# Neural-network predictions for real and hypothetical materials (not calculations)

Calculations on Al3Sn4 (C2/m) with ML-PBEsol yield a resistivity at 300 K of 12.7 μΩ cm.
With ML-PBEsol + SOC, we obtain for VRh3 (Pm-3m) a resistivity at 300 K of 10.9 μΩ cm.
With ML-r²SCAN, we obtain for tetragonal lanthanum silver antimonide LaAgSb2 (P4/nmm) a resistivity at 300 K of 28.6 μΩ cm.
With ML-r²SCAN, we obtain for Nb2ScN2 (C2/m) a resistivity at 300 K of 36.5 μΩ cm.
With ML-PBEsol, we obtain for HfTiNb14 (Cmmm) a resistivity at 300 K of 40.5 μΩ cm.
Calculations on monoclinic Sc6Zn20CuPd3Rh7 (Pm) with ML-r²SCAN yield a resistivity at 300 K of 40.7 μΩ cm.
With ML-r²SCAN, we obtain for tetragonal ZrNb4Se4As (I4/mmm) a resistivity at 300 K of 66 μΩ cm.
With ML-r²SCAN, we obtain for Nb3Fe2Si2Mo3 (P-6m2) a resistivity at 300 K of 103 μΩ cm.